At the ML-r2SCAN level, the YRh/InP(110) metal-semiconductor junction shows a γ_int of -0.65 J m-2.
According to ML-HSE06, HfTaSe4 (space group P2/m) has an estimated bandgap energy of 0.00 eV.
At the ML-r2SCAN+U and HSE06 level, Sr2CoF6 (space group I4/mmm) shows an ε(0) of 12.0.
At the ML-r2SCAN level, Ca6Mg11F34 (space group P-1) (temperature: 300) shows a directionally averaged lattice thermal conductivity κl at room temperature for a monoisotopic composition (Peierls–Boltzmann equation, r2SCAN) of 3.02 W/(m K).
According to ML-r2SCAN+U, Rb3MnF7 (space group P4/mbm) has an estimated bandgap energy of 2.82 eV.
At the ML-r2SCAN+rVV10 with HSE06 band edges level, Mo(110) on a Ca-terminated CaTiO3(010) (orthorhombic perovskite type) substrate shows an electron barrier height of 0.35 eV.
According to ML-r2SCAN, AgGa2AsS2 (space group I-4m2) (at a temperature of 300 K) has a kL (no isotope scattering) of 2.12 W/(m K).
At the ML-r2SCAN level, the (110) surface of Pt7Ge2B2 (space group Cmmm) shows an E_surf of 1.11 J m-2.
At the ML-r2SCAN level, LaPrZn2P2O2 (space group P4mm) shows a hole eff. mass of 0.55 mₑ.
At the ML model of the study of adsorption in HSE06+D4 (starting from r2SCAN's structures) level, a (211)-oriented ScVSi surface (space group Pnma) shows a H* adsorption energy ΔE_ads (hybrid DFT, HSE06+D4) of -1.44 eV.
At the ML-r2SCAN level, LaCu2InO5 (space group P1) shows a bulk modulus K of 139 GPa.
At the ML-r2SCAN+rVV10 level, a (0001)-oriented Mg3Pd4Sb surface (space group R-3m) shows a vacuum work function of 4.80 eV.
According to ML-r2SCAN, FeAl2Te (space group P4/nmm) has an estimated bandgap energy of 0.00 eV.
At the ML-r2SCAN+rVV10 level, cubic Ar(100) on a trigonal TiSe2(0001) substrate (remark: this method failed a lab check) shows a work of separation of 0.14 J m-2.
At the ML-r2SCAN+rVV10 level, a-Co–C (57 at.% Co and 43 at.% C, mass density 2.050 g cm⁻³) (remark: a learned potential made the glass) shows a ΔEf of 0.53 eV atom⁻¹.
At the ML-r2SCAN level, CoPt3Sn4 (space group Cmce) shows a plasma frequency ωp of 3.94 eV.
At the ML-HSE06 level, a scandium atom occupying a mercury lattice site in Cu2HgSiS4 (space group Pmn2_1) (remark: further charges may be stable) shows a donor level (0/1+) above Ev of 1.56 eV.
At the ML-r2SCAN+rVV10 level, a stack of two AlGeTe3 monolayers (remark: this method failed a lab check) shows a work of separation of 0.249 J m-2.
According to ML-r2SCAN+rVV10, a-Ge–Si–Sb–Se (23 at.% Ge, 43 at.% Si, 5 at.% Sb and 29 at.% Se) (remark: a learned potential made the glass) has an E of 58 GPa.
At the ML-r2SCAN+rVV10 on a learned potential's paths level, interstitial indium diffusion in InSbSe3 (space group Pnma) (ion charge: 3, path: the easiest) shows a migration energy barrier of 0.53 eV.
According to ML-HSE06, Mg2ZnCdTe4 (space group P2_1/m) has an ε∞ of 5.89.
According to ML-r2SCAN+rVV10, PtC4Br2H16Cl6 (space group Immm) has an estimated bandgap energy of 1.94 eV.
At the ML-r2SCAN+rVV10 level, a-SiMgLaKOx (Si:Mg:La:K = 79:10:8:3) (remark: a learned potential made the glass) shows an E of 65 GPa.
According to ML-r2SCAN+rVV10, a (0001)-oriented Al7P5Se3 surface (space group P3m1) has a VBM depth below vacuum of 5.70 eV.
At the ML-r2SCAN level, amorphous Co–Ti–Zr–B alloy (32 at.% Co, 31 at.% Ti, 4 at.% Zr and 33 at.% B) (remark: a learned potential made the glass) shows a mass density of 6.24 g/cm^3.
According to ML-HSE06 with spin-orbit coupling where it matters, averaged at 300 K, Sr8Sb4SeS (space group I-4) (carriers: both) has an average hole effective mass (HSE06) of 0.57 mₑ.
At the ML-r2SCAN level, La4CoGe (space group C2/c) shows an estimated bandgap energy of 0.00 eV.
According to ML-HSE06, a (001)-oriented ZnMo2O7 surface (space group P-1) (from the bulk band edges) has a VBM depth below vacuum of 9.39 eV.
At the ML-r2SCAN level, largely disordered ScTa on amorphous HfO2 with 4.5 O/nm² between them (remark: a learned potential made the glass; this method failed a lab check) shows an effective metal work function of 3.50 eV.
According to ML-r2SCAN, the crystalline Nb3CoN4/a-ZrO2 interface, with 2 O/nm² at the interface (remark: a learned potential made the glass) has an unrelaxed Wad of 3.64 J m-2.
According to ML-r2SCAN+rVV10, a stack of two TiNbS4 monolayers (remark: this method failed a lab check) has a work of separation of 0.349 J m-2.
According to ML-r2SCAN, the (101) surface of NbCu (space group P4/mmm) has a meta-GGA (r2SCAN) adsorption energy for *H of -0.99 eV.